Surrogate-model predictions

Cu$_{2}$SnTe$_{3}$(121) [Imm2]/TaO$_{2}$(101) [P4$_{2}$/mnm] by surrogate r2SCAN+rVV10 -> separation work 1.17 J/m^2
Fm-3m Ni(111) on Immm Rb2PtS2(011) by surrogate r2SCAN+rVV10 (remark: this method failed a lab check: work of separation) -> separation work 1.08 J/m^2
I4/mmm SnF4(001) on Amm2 KNbO3(100) by surrogate r2SCAN+rVV10 -> separation work 0.39 J/m^2
YMg(100) [Pm-3m]/Co$_{2}$MnSi(110) [Fm-3m] by surrogate r2SCAN+rVV10 -> separation work 3.08 J/m^2
Ti$_{2}$GaC(0001) [P6$_{3}$/mmc]/LaRh$_{2}$(111) [Fd-3m] by surrogate r2SCAN+rVV10 -> separation work 3.14 J/m^2
Ag(111) [Fm-3m]/Ca$_{2}$Ge(011) [Pnma] by surrogate r2SCAN+rVV10 (remark: this method failed a lab check: work of separation) -> separation work 1.3 J/m^2
Fm-3m Cu(110) on R3m MoS2(0001) by surrogate r2SCAN+rVV10 (remark: this method failed a lab check: work of separation) -> separation work 1.17 J/m^2
Cr(110) [Im-3m]/AlF$_{3}$(01-12) [R-3c] by surrogate r2SCAN+rVV10 (remark: this method failed a lab check: work of separation) -> separation work 0.74 J/m^2